Surrogate-model predictions:

ZrSiS/1L-WSe2; ML-r2SCAN+rVV10; unrelaxed W_sep: 0.31 J/m2
rhombohedral C33H33Fe3MoO3Sc3 (space group R3); ML-r2SCAN+rVV10; estimated band gap: 2.50 eV
Li6VH8 (space group Fm-3m); ML-r2SCAN+U; shear modulus μ: 34.2 GPa
MgSi6Al (space group P4/mmm); ML-r²SCAN; Drude plasma frequency: 5.20 eV
C18H18N4O6 (space group P1); ML-r2SCAN+rVV10; CBM effective mass: 6.8 m_0
CaAu5/BAs(001); ML-r2SCAN with HSE06 band edges (remark: this method failed a lab check); electron Schottky barrier: 1.23 eV
trigonal CrNiTeO6(0001) slab (space group P-31c); ML-r2SCAN+rVV10; surface energy σ: 0.91 J/m2
triclinic C11H14ClNO (space group P-1); ML-r2SCAN+rVV10; effective hole mass: 9.5 m_0
monoclinic Sc2AcRb3Te6 (space group C2/m), at 300 K; ML-r2SCAN+rVV10; κL (isotopically pure): 1.40 W/m-K
Ba0.5Sr0.5ZrO3/SrZrO3 on PbZr0.5Sn0.5O3(001); an ML model of a dielectric-dependent hybrid with spin–orbit coupling (remark: this method failed a lab check); electron barrier from Ba0.5Sr0.5ZrO3 into SrZrO3: 0.27 eV
monoclinic MnPt (platinum manganese) (space group P2/m), (11-1) surface; ML-r²SCAN; WF: 4.71 eV
hexagonal InP (indium monophosphide) (space group P6_3/mmc), (10-10) surface; ML-RPBE; E_ads(C) from RPBE: 3.72 eV
orthorhombic In2MgTb3 (space group Cmmm); ML-r²SCAN; room-temperature resistivity: 54 μΩ·cm
amorphous B0.44Zr0.42P0.14; ML-r²SCAN (remark: a learned potential made the glass); energy of formation ΔEf: -0.65 eV per atom
amorphous Hf0.42Zr0.32Al0.14Si0.12O1.93; ML-r2SCAN+rVV10 (remark: a learned potential made the glass); Young's modulus: 134 GPa
Sr10MgAg2Bi2Rh4 (space group P1); ML-r²SCAN; K0: 33.5 GPa